Approximate values from a learned model for known or invented materials

ML-r²SCAN gives ScCuAgGa (space group F-43m) a root-mean-square Fermi velocity of 6.7 ×10⁵ m/s.

ML-r²SCAN predicts that Y3Co2Pt7 (space group I-42m) has a root-mean-square Fermi velocity of 3.1 ×10⁵ m/s.

ML-r²SCAN predicts that La5PdSn2 (space group Pbam) has a root-mean-square Fermi velocity of 2.1 ×10⁵ m/s.

ML-r²SCAN predicts that Cu2NiSe4 (space group P-1) has a root-mean-square Fermi velocity of 3.9 ×10⁵ m/s.